Estimated by a model fitted to DFT

## Ta(110)–VSi-terminated V3Si(001) interface
ML-estimated r²SCAN+rVV10 results
remark: this method has passed no lab check, and failed one on pairs that react
separation work: 4.9 J/m²